Machine-learning estimates, not calculations

surrogate r²SCAN gives vacancy-mediated Cd diffusion on the C sublattice in cubic C (space group Fd-3m) (diamond-cubic, q = 0) a migration barrier of 9.71 eV.
surrogate HSE predicts that Zn on the Al site next to K at an interstitial site (Zn_{Al}–K_{i}) in α-Al2O3 (remark: shallow levels aren't counted) has an Ec − ε(0/+) of 7.44 eV.
estimated HSE gives Mg at a substitutional site next to Zn at a substitutional site (Mg_{Si}–Zn_{Si}) in diamond cubic Si a complex binding energy (Mg_{Si} (q = -1) + Zn_{Si} (q = -1) → (Mg_{Si}–Zn_{Si}) (q = -2), isolated defects minus complex) of 1.34 eV.
ML-predicted HSE gives Li on the Ga site next to F at an interstitial site (Li_{Ga}–F_{i}) in beta-Ga2O3 a complex binding energy (Li_{Ga} (q = +1) + F_{i} (q = 0) → (Li_{Ga}–F_{i}) (q = +1), isolated defects minus complex) of 1.57 eV.
estimated HSE predicts that Li on the In site next to Si on the In site (Li_{In}–Si_{In}) in zinc-blende InP (space group F-43m) (remark: shallow levels aren't counted) has an Ec − ε(-/0) of 1.17 eV.
ML-HSE predicts that Ag on Si's site next to As on N's site in Si2N2O (space group Cmc21) (remark: shallow levels aren't counted) has an ε(-/0) − Ev of 1.78 eV.
ML-predicted HSE gives B on the Si site next to Li at an interstitial site (B_{Si}–Li_{i}) in zinc-blende Si0.5Ge0.5 (space group F-43m) (an ordered alloy) a complex binding energy (EF at the VBM, isolated defects minus complex) of 0.36 eV.
ML-HSE predicts that Si on C's site next to Zn on Si's site in 4H-SiC (space group P63mc) has a complex binding energy (Si_{C} (q = 0) + Zn_{Si} (q = -1) → (Si_{C}–Zn_{Si}) (q = -1), isolated defects minus complex) of 1.02 eV.
surrogate HSE predicts that Te on the O site next to a Si vacancy (Te_{O}–V_{Si}) in low quartz (SiO2) (remark: shallow levels aren't counted) has an ε(-/0) − Ev of 5.14 eV.
surrogate HSE gives C on the Al site next to Li on the Al site (C_{Al}–Li_{Al}) in w-AlN a complex binding energy (C_{Al} (q = +1) + Li_{Al} (q = +1) → (C_{Al}–Li_{Al}) (q = +2), isolated defects minus complex) of 1.04 eV.
ML-predicted HSE predicts that Ti on Zn's site next to interstitial Mn in wurtzite ZnO (space group P63mc) (remark: shallow levels aren't counted) has an ε(3+/4+) − Ev of 0.87 eV.
ML-HSE gives C on the Si site next to Ca on the Si site (C_{Si}–Ca_{Si}) in β-Si3N4 a complex binding energy (EF at midgap, isolated defects minus complex) of 1.1 eV.
estimated HSE predicts that F on the O site next to Mg on the Sn site (F_{O}–Mg_{Sn}) in rutile SnO2 has a complex binding energy (EF at midgap, isolated defects minus complex) of 1.47 eV.
surrogate r²SCAN gives Pd migration by the interstitial mechanism in HfO2 (space group P21/c) (monoclinic, charge +2) a migration barrier of 3.66 eV.
estimated HSE predicts that Y on Ga's site next to Y on Ga's site in zinc-blende GaP (space group F-43m) has a complex binding energy (neutral defects, isolated defects minus complex) of -0.11 eV.
ML-predicted HSE predicts that Si on Ca's site next to Zn on Ca's site in CaF2 (space group Fm-3m) (remark: shallow levels aren't counted) has an ε(0/2+) − Ev of 6.34 eV.